# Neural-network predictions for possibly hypothetical materials (not calculations)

[ML-r2SCAN] V4Mo3Sn (P4/mmm), (211) surface: work function φ = 4.11 eV
[ML-RPBE] MgIn2Te4 (magnesium indium telluride) (I-42m), (102) facet: DFT-RPBE OH adsorption energy = 0.33 eV